A fitted model's guesses for possibly hypothetical materials

1. Bi5TaLa3 in P63/mcm, No. 193, Ta–La antisite pair, charge: 0: ML-r2SCAN+rVV10 energy to exchange two nearby atoms 3.4 eV
2. Sn2Sr3O7 in I4/mmm, No. 139, Sr–Sn antisite pair, charge: 0: ML-r2SCAN energy to exchange two nearby atoms 4.8 eV
3. CuNb2Si2 in P4/mbm, No. 127, Cu–Si antisite pair, charge: 0: ML-r2SCAN energy to exchange two nearby atoms 1.2 eV
4. Pd3ZnIn4 in Im-3m, Pd and In on each other's sites, charge: 0: ML-r2SCAN energy to exchange two nearby atoms 0.9 eV